a-S$_{0.47}$As$_{0.27}$P$_{0.21}$Sn$_{0.05}$ | ML-r2SCAN with HSE06's shift (remark: a learned potential made the glass; this method failed a lab check) | estimated optical band gap (Tauc): 1.6 eV
amorphous Sr89Si11 oxide | ML-r2SCAN with HSE06's shift (remark: a learned potential made the glass; this method failed a lab check) | estimated optical band gap (Tauc): 4.0 eV
a-K$_{0.62}$Ta$_{0.18}$Bi$_{0.15}$Al$_{0.05}$O$_{1.06}$ | ML-r2SCAN with HSE06's shift (remark: a learned potential made the glass; this method failed a lab check) | estimated optical band gap (Tauc): 3.8 eV
a-Ti$_{0.41}$La$_{0.31}$Ge$_{0.28}$O$_{1.85}$ | ML-r2SCAN with HSE06's shift (remark: a learned potential made the glass; this method failed a lab check) | estimated optical band gap (Tauc): 4.5 eV
amorphous silicon zirconium oxynitride (Zr/(Si+Zr) = 0.42, N/(N+O) = 0.13) | ML-r2SCAN with HSE06's shift (remark: a learned potential made the glass; this method failed a lab check) | estimated optical band gap (Tauc): 4.6 eV
a-Zr$_{0.34}$Ti$_{0.27}$La$_{0.21}$Hf$_{0.18}$O$_{1.89}$ | ML-r2SCAN with HSE06's shift (remark: a learned potential made the glass; this method failed a lab check) | estimated optical band gap (Tauc): 4.5 eV
a-B$_{0.75}$Si$_{0.14}$Ba$_{0.11}$O$_{1.52}$ | ML-r2SCAN with HSE06's shift (remark: a learned potential made the glass; this method failed a lab check) | estimated optical band gap (Tauc): 7.1 eV
a-Te$_{0.47}$Ge$_{0.32}$Se$_{0.14}$Ga$_{0.07}$ | ML-r2SCAN with HSE06's shift (remark: a learned potential made the glass; this method failed a lab check) | estimated optical band gap (Tauc): 0.6 eV
amorphous aluminum hafnium oxynitride (Hf/(Al+Hf) = 0.18, N/(N+O) = 0.58) | ML-r2SCAN with HSE06's shift (remark: a learned potential made the glass; this method failed a lab check) | estimated optical band gap (Tauc): 4.0 eV
amorphous Si58Al26Pd12B4 oxynitride with 16% N | ML-r2SCAN with HSE06's shift (remark: a learned potential made the glass; this method failed a lab check) | estimated optical band gap (Tauc): 4.2 eV
amorphous P50N37Nb13 oxide | ML-r2SCAN with HSE06's shift (remark: a learned potential made the glass; this method failed a lab check) | estimated optical band gap (Tauc): 4.1 eV
a-As$_{0.58}$Se$_{0.22}$S$_{0.2}$ | ML-r2SCAN with HSE06's shift (remark: a learned potential made the glass; this method failed a lab check) | estimated optical band gap (Tauc): 1.4 eV
amorphous Sb42La7Te42Se9 | ML-r2SCAN with HSE06's shift (remark: a learned potential made the glass; this method failed a lab check) | estimated optical band gap (Tauc): 0.7 eV
a-Ti$_{0.48}$Se$_{0.38}$Te$_{0.14}$ | ML-r2SCAN with HSE06's shift (remark: a learned potential made the glass; this method failed a lab check) | estimated optical band gap (Tauc): 2.0 eV
amorphous Cu43Bi29B28 oxynitride with 37% N | ML-r2SCAN with HSE06's shift (remark: a learned potential made the glass; this method failed a lab check) | estimated optical band gap (Tauc): 2.7 eV
amorphous Al37Te42Se21 | ML-r2SCAN with HSE06's shift (remark: a learned potential made the glass; this method failed a lab check) | estimated optical band gap (Tauc): 1.7 eV